Estimated by a model fitted to DFT

| Formula | Symmetry | Case | Theory | Remark | Ε(+1/0) − E_V [eV] |
|---|---|---|---|---|---|
| polar orthorhombic HfO2 | Pca21 | single Cd atom replacing Hf immediately neighbouring the F_O substitutional defect | surrogate HSE06 | shallow levels aren't counted | 0.9 |